compound, space group, system, functional, Δμ_tot [μB]
AgNi3, Pm-3m, "neutral nickel vacancy defect (v_Ni), under nickel-rich conditions", ML-DFT-r2SCAN, -0.43